According to ML-DFT-r2SCAN, non-crystalline Si–Sr–Ta–O (28.7 at.% Si, 3.4 at.% Sr, 2 at.% Ta and 65.9 at.% O) (remark: a learned potential made the glass) has an estimated bandgap with tail states of 4.2 eV.

According to ML-r2SCAN+rVV10 with HSE06 band edges, BaS3 (100) covered by Sr3As4 (110) has a VBO (film − the substrate) of 1.0 eV.